Surrogate-model predictions

ML-estimated r²SCAN+rVV10 run on CdSnAs₂(110) with a Sr(0001) overlayer (remark: this method failed a lab check: work of separation) finished: ideal work of separation = 1.61 J/m2
ML-estimated r²SCAN+rVV10 run on TiC(100) with an Ir₂Si(001) overlayer finished: ideal work of separation = 3.06 J/m2